Machine-learning estimates, not calculations

With surrogate HSE06, we obtain for the Mo_Al-Hf_Al associate in sapphire (Al2O3) a binding energy Eb ((Hf_Al–Mo_Al) (q = +4) formed from Hf_Al (q = +1) + Mo_Al (q = +3), positive if bound) of -1.26 eV.
With ML-predicted HSE06, we obtain for Pd migration by the interstitial mechanism in HfO2 (Pca21) (polar orthorhombic, charge +1) a migration barrier of 1.74 eV.
Calculations on the vanadium interstitial next to substitutional O on the N site in w-AlN with ML-predicted HSE06 (remark: shallow levels aren't counted) yield a (0/+) thermodynamic transition level below the conduction band edge of 1.27 eV.
Calculations on the Te_C-Al_C associate in 4H-SiC with surrogate HSE06 (remark: shallow levels aren't counted) yield a (-/+) thermodynamic transition level above the valence band edge of 2.72 eV.
Calculations on the Mg_Si-As_N associate in beta-Si3N4 with surrogate HSE06 yield a binding energy Eb (n-type limit, EF = Ec, positive if bound) of -0.36 eV.
With ML-HSE06, we obtain for the Ti_Zr-Nb_Zr associate in monoclinic ZrO2 (P21/c, #14) (remark: shallow levels aren't counted) a (2-/-) thermodynamic transition level above the valence band edge of 4.66 eV.
Calculations on interstitial Li next to interstitial Na in diamond cubic Si (Fd-3m) with ML-estimated HSE06 (remark: shallow levels aren't counted) yield a (0/2+) thermodynamic transition level above the valence band edge of 0.98 eV.
Calculations on Be on Ge's site next to Lu on Ge's site in rutile GeO2 (P42/mnm) with ML-HSE06 yield a binding energy Eb (neutral defects, positive if bound) of 1.68 eV.
With ML-estimated r²SCAN, we obtain for interstitial As (As_i) diffusion in cuprite Cu2O (Pn-3m, #224) (singly negative) a migration barrier of 0.64 eV.
With ML-predicted HSE06, we obtain for Re on Si's site next to Sr on Si's site in α-quartz SiO2 (P3221) a binding energy Eb ((Re_Si–Sr_Si) (q = -1) formed from Re_Si (q = +1) + Sr_Si (q = -2), positive if bound) of 2.25 eV.
With surrogate HSE06, we obtain for the Ta_Zn-In_Zn associate in wurtzite ZnO a binding energy Eb ((In_Zn–Ta_Zn) (q = +4) formed from In_Zn (q = +1) + Ta_Zn (q = +3), positive if bound) of -1.28 eV.
Calculations on the Zr_Be-F_O associate in α-BeO with ML-HSE06 (remark: shallow levels aren't counted) yield a (3-/2-) thermodynamic transition level above the valence band edge of 8.63 eV.
With surrogate HSE06, we obtain for the Nb_Ti-Be_Ti associate in rutile TiO2 a binding energy Eb (neutral defects, positive if bound) of 2.64 eV.
With surrogate HSE06, we obtain for the Hf_Ga-Ag_Ga associate in beta-Ga2O3 (C2/m, #12) a binding energy Eb (neutral defects, positive if bound) of 3.24 eV.
Calculations on the Ni_In-Be_In associate in bixbyite In2O3 (Ia-3, #206) with surrogate HSE06 yield a binding energy Eb ((Be_In–Ni_In) (q = -1) formed from Be_In (q = -1) + Ni_In (q = 0), positive if bound) of 0.29 eV.
With ML-predicted HSE06, we obtain for the Sb_In-P_In associate in ZB InP a binding energy Eb (neutral defects, positive if bound) of 0.45 eV.